Rough figures, taken from calculations and perturbed at random.

The approximate DFT (r2SCAN) functional places the E_seg (relative to bulk Si0.25Ge0.75) for Ga in place of Ge or Si at the interface of Ge on Si0.25Ge0.75(001) (0.79×10¹⁴ per cm²) (remark: the alloy is an ordered stand-in) at -0.12 eV.
We report the approximate DFT (r2SCAN) interfacial segregation energy (Ge bulk reference) for C substituting for Ge or Si at the interface of Ge grown on Si0.25Ge0.75(001) (at a coverage of 0.79 × 10¹⁴ atoms cm⁻²) (remark: the alloy is an ordered stand-in) as about -0.18 eV.
For C in place of As or P at the interface of In0.5Ga0.5P on GaAs(001) (0.78×10¹⁴ per cm²), the E_seg (relative to bulk GaAs) expected from approximate DFT (r2SCAN) is about -0.08 eV.
Applied to Cu as an interstitial at the interface of In0.5Al0.5P on In0.5Ga0.5P(001) (1.55×10¹⁴ per cm²), approximate hybrid DFT (HSE06) gives the E_seg (relative to bulk In0.5Al0.5P) as 0.0 eV.
The approximate hybrid DFT (HSE06) number for the interfacial segregation energy (Si bulk reference) of an interfacial Sn_Ge or Sn_Si defect in the Si0.5Ge0.5/Si(111) heterostructure (at a coverage of 1.95 × 10¹⁴ atoms cm⁻²) (remark: the alloy is an ordered stand-in) is about -0.1 eV.
For the interfacial segregation energy (Si bulk reference) of an interfacial N_Ge or N_Si defect in the Si0.5Ge0.5/Si(111) heterostructure (at a coverage of 1.95 × 10¹⁴ atoms cm⁻²) (remark: another sort of site lies lower; the alloy is an ordered stand-in), approximate DFT (r2SCAN) yields -0.25 eV.
When the Ge/Si(001) heterostructure with an interfacial Ge or Si atom replaced by C (at a coverage of 0.84 × 10¹⁴ atoms cm⁻²) is treated with approximate DFT (r2SCAN), the interfacial segregation energy (Ge bulk reference) is -0.41 eV.
For the Si0.5Ge0.5/Ge(001) heterojunction with an interfacial Ge or Si atom replaced by As (at a coverage of 0.78 × 10¹⁴ atoms cm⁻²) (remark: the alloy is an ordered stand-in), approximate DFT (r2SCAN) gives the E_seg (relative to bulk Si0.5Ge0.5) as about 0.04 eV.
This section concerns Sn in place of Ge or Si at the interface of Ge on Si(110) (0.8×10¹⁴ per cm²), whose interfacial segregation energy (Ge bulk reference) in approximate DFT (r2SCAN) is about 0.0 eV.
In approximate DFT (r2SCAN), the E_seg (relative to bulk GaAs) associated with B incorporated on Ga or In sites at the In0.5Ga0.5P/GaAs(001) heterojunction interface (at a coverage of 0.78 × 10¹⁴ atoms cm⁻²) is 0.01 eV.
For Mn in place of Ga or In at the interface of In0.5Ga0.5P on GaAs(001) (1.56×10¹⁴ per cm²), the E_seg (relative to bulk GaAs) expected from approximate hybrid DFT (HSE06) is -0.28 eV.
For an interfacial Zn_Ge or Zn_Si defect in the Si0.5Ge0.5/Si(111) heterostructure (at a coverage of 1.95 × 10¹⁴ atoms cm⁻²) (remark: the alloy is an ordered stand-in), the E_seg (relative to bulk Si0.5Ge0.5) at the approximate DFT (r2SCAN) level of theory is 0.0 eV.
